orthorhombic distrontium titanate (Pbam) by ML-r²SCAN -> normal-incidence reflectance below the band gap 0.121
triclinic yttrium phosphide Y2P5 (P1) by ML-r2SCAN and r2SCAN+rVV10 -> normal-incidence reflectance below the band gap 0.320
ZnMgTe2 (R3m) by ML-r2SCAN and r2SCAN+rVV10 -> normal-incidence reflectance below the band gap 0.184
monoclinic tin titanium oxide SnTiO3 (Cc) by ML-HSE -> normal-incidence reflectance below the band gap 0.164
monoclinic magnesium titanium gallium oxide Mg5Ti6Ga4O20 (P2/c) by ML-r2SCAN+U and HSE06 -> normal-incidence reflectance below the band gap 0.114
rhombohedral copper(II) titanate (R-3c) by ML-HSE -> normal-incidence reflectance below the band gap 0.178
monoclinic VGe2F6 (C2/c) by ML-r2SCAN+U+rVV10 and HSE06 -> normal-incidence reflectance below the band gap 0.0571
Ba8Sr7SbP7O6 (R-3m) by ML-HSE -> normal-incidence reflectance below the band gap 0.186